Machine-learning estimates for known or invented materials:

formula	space group	functional	result
Na3Sr2PaTe6	C2/m	ML-r2SCAN+rVV10 shifted to the HSE06 gap	theoretical maximum power conversion efficiency of a 0.5 μm thick solar cell from direct absorption 14 %
CsTaO3	P21/c	ML-r²SCAN	longitudinal wave velocity 3.4 km s⁻¹
ScAgGe	P-6m2	ML-r²SCAN	ρ·λ 87 ×10⁻¹⁶ Ω m²
Tm4Re2Sn3Os2O18	P3	ML-r²SCAN	maximum phonon frequency 778 cm⁻¹
HfZr2B	P4/mmm	ML-r²SCAN	v_t 2.8 km s⁻¹
Mn8Pb7S7O9	Pmc21	ML-r²SCAN	max. atomic-sphere spin moment m_s 3.9 μB
Sn3TiO5	P21	ML-r²SCAN	energy harvesting figure of merit in the optimum orientation 1.7 GPa
NaBa4(BO3)3	Ama2	ML-r²SCAN	maximum thickness-shear electromechanical coupling coefficient k² 1 %